Machine-learning estimates, not calculations

ML-predicted r2SCAN+rVV10 run on ZrAl₃ (001) (I4/mmm)/Au (100) (Fm3̄m) finished: work of separation = 3.47 J/m²
ML-predicted r2SCAN+rVV10 run on HoRh (110) (Pm3̄m)/TaTe₂ (201̄) (C2/m) finished: work of separation = 1.52 J/m²
ML-predicted r2SCAN+rVV10 run on CoPt (101) (P4/mmm)/Ho (101̄0) (P6₃/mmc) finished: work of separation = 4.06 J/m²
ML-predicted r2SCAN+rVV10 run on LaOF (100) (P4/nmm)/ZnTe (100) (F4̄3m) finished: work of separation = 0.89 J/m²
ML-predicted r2SCAN+rVV10 run on IrO₂ (110) (P4₂/mnm)/Te₂SO₇ (010) (Pmn2₁) (remark: this method failed a lab check: work of separation) finished: work of separation = 0.45 J/m²
ML-predicted r2SCAN+rVV10 run on TiTe₂ (0001) (P3̄m1)/InGaO₃ (101̄2) (P6₃/mmc) (remark: this method failed a lab check: work of separation) finished: work of separation = 0.38 J/m²
ML-predicted r2SCAN+rVV10 run on HoTl (100) (Pm3̄m)/NbN (101̄0) (P6̄m2) finished: work of separation = 3.23 J/m²
ML-predicted r2SCAN+rVV10 run on TaO₂ (100) (P4₂/mnm)/CuInS₂ (103) (I4̄2d) (remark: this method failed a lab check: work of separation) finished: work of separation = 1.09 J/m²
ML-predicted r2SCAN+rVV10 run on Ge (111) (Fd3̄m)/SrMoO₄ (101) (I4₁/a) finished: work of separation = 0.56 J/m²
ML-predicted r2SCAN+rVV10 run on CuMnAs (001) (P4/nmm)/Si (100) (Fd3̄m) (remark: this method failed a lab check: work of separation) finished: work of separation = 3.51 J/m²
ML-predicted r2SCAN+rVV10 run on MoO₂ (100) (P4₂/mnm)/Hf₃Ge₂ (100) (P4/mbm) finished: work of separation = 2.74 J/m²
ML-predicted r2SCAN+rVV10 run on Ba(110) on Mo2N(100) (anti-anatase structure) (remark: this method has passed no lab check, and failed one on pairs that react) finished: work of separation = 1.69 J/m²
ML-predicted r2SCAN+rVV10 run on Hf (0001)/Y₂Si₂O₇ (111) (thortveitite type) (remark: this method failed a lab check: a work of adhesion's change between two substrates) finished: work of separation = 1.64 J/m²
ML-predicted r2SCAN+rVV10 run on Pt (001)/YF₃ (001) (β-YF3 type) (remark: this method failed a lab check: a work of adhesion's change between two substrates) finished: work of separation = 0.69 J/m²
ML-predicted r2SCAN+rVV10 run on Al (111)/Ti-terminated Ti₂SC (0001) (211 MAX type) (remark: this method has passed no lab check, and failed one on pairs that react) finished: work of separation = 3.65 J/m²
ML-predicted r2SCAN+rVV10 run on KAuO₂ (010) (Pmmm)/CdS (100) (F4̄3m) finished: work of separation = 0.63 J/m²
ML-predicted r2SCAN+rVV10 run on Ta₂Se₃ (101̄) (P2₁/m)/Hf (0001) (P6₃/mmc) finished: work of separation = 2.19 J/m²
ML-predicted r2SCAN+rVV10 run on WC (112̄0) (P6̄m2)/Ca₃V₂O₈ (112̄) (C2/m) (remark: this method failed a lab check: work of separation) finished: work of separation = 1.97 J/m²
ML-predicted r2SCAN+rVV10 run on P63/mmc Ti2GaC(0001) on Pnma Ni2Si(001) finished: work of separation = 4.61 J/m²
ML-predicted r2SCAN+rVV10 run on C (0001) (P6₃/mmc)/RbLuO₂ (0001) (R3̄m) (remark: this method failed a lab check: work of separation) finished: work of separation = 0.28 J/m²
ML-predicted r2SCAN+rVV10 run on Ni₃Si (100) (Pm3̄m)/NaCl (100) (Fm3̄m) (remark: this method failed a lab check: work of separation) finished: work of separation = 0.65 J/m²
ML-predicted r2SCAN+rVV10 run on I4/mmm NbGa3(001) on Fm-3m KBr(100) (remark: this method failed a lab check: work of separation) finished: work of separation = 0.34 J/m²
ML-predicted r2SCAN+rVV10 run on AgMg(110) on B-ended ReB2(0001) (rhenium diboride structure) (remark: this method has passed no lab check, and failed one on pairs that react) finished: work of separation = 1.8 J/m²
ML-predicted r2SCAN+rVV10 run on AgSbF₆ (100) (Ia3̄)/BaCl₂ (100) (Pnma) finished: work of separation = 0.45 J/m²